However they are worded, all statements below give machine-learned estimates of the named method's results, not calculations or measurements. Some random noise has been added.

Density functional theory with surrogate r2SCAN puts the work of separation after relaxation for a layer of Pb(111) on a substrate of B-ended aluminium diboride-type VB2(0001) with 2.9 atoms/nm² of Cr sandwiched between them (remark: not checked against measurements) at 1.6 J/m2.
Applied to the Rh(111)/lithium niobate-type LiTaO3(10-10) junction incorporating 0.50 ML of H (remark: this method failed a lab check: a work of adhesion's change between two substrates), surrogate r2SCAN+rVV10 gives the work of separation (relaxed, with the impurity staying on whichever surface gives the lower energy) as 0.9 J/m2.
The short answer is that the surrogate r2SCAN relaxed work of separation for the Sn(100)/TiSi2(001) (C49 structure) stack with 2.1e14 F atoms per square centimetre between the layers (remark: not checked against measurements) is 0.71 J/m2.
In the case of the Au(111)-on-BaO(001) (rock salt structure) interface carrying 9.4 atoms of F per square nanometre (remark: this method failed a lab check: a work of adhesion's change between two substrates), the relaxed separation energy per unit area from surrogate r2SCAN+rVV10 is 1.2 J/m².
Entry for the Au(111)/KCl(001) (rock salt structure) junction incorporating 9.4 atoms of F per square nanometre (remark: this method failed a lab check: a work of adhesion's change between two substrates): surrogate r2SCAN+rVV10 relaxed interfacial work of separation = 0.69 J/m2.
The table lists the surrogate r2SCAN+rVV10 relaxed separation work (lower of the values for leaving the impurity on the film or on the substrate) for In(101) on rhombohedral MoB2-type MoB2(10-14) with 5.3 atoms of H per square nanometre trapped beneath the film (remark: this method has passed no lab check, and failed one on pairs that react) as 1.20 J/m2.
At the surrogate r2SCAN+rVV10 level, the relaxed work of adhesion for Os(0001) bonded to BeO(11-20) (wurtzite structure) with 12.3 atoms/nm² of Cl in between (remark: this method failed a lab check: a work of adhesion's change between two substrates) is 0.6 J/m2.
If surrogate r2SCAN is used for Mo(110) deposited over C at a coverage of 1/3 ML on Mo-ended SrMoO3(001) (cubic perovskite structure) (remark: not checked against measurements), the resulting relaxed separation work is 1.8 J/m².
